Machine-learning estimates, not calculations

compound; space group; system; functional; remark; result
monoclinic HfO2; -; one N atom in an interstitial position directly beside interstitial Cu; ML-HSE06; shallow levels aren't counted; energy of the +4/+3 transition above the valence band top 1.49 eV
wurtzite AlN; P63mc; As_Al-V_N complex; surrogate HSE06; shallow levels aren't counted; position of the +3/+2 level above the VBM 1.79 eV